Neural-network predictions for materials that may not exist (not calculations).

[ML-r²SCAN] V2NiC [P63/mmc], neutral V vacancy, V-rich: change of net moment = 0.0 μB
[ML-r²SCAN] C4 Pt1 Si4 [#13], neutral Pt monovacancy, Pt-rich: change of net moment = 0.0 μB
[ML-r²SCAN] Cd4 Hf3 Ir1 Mo5 Si4 [#59], neutral Cd monovacancy, Cd-rich: change of net moment = 0.0 μB
[ML-r²SCAN] Ge1 O8 Ra1 V2 [#164], neutral O monovacancy, O-rich: change of net moment = 0.0 μB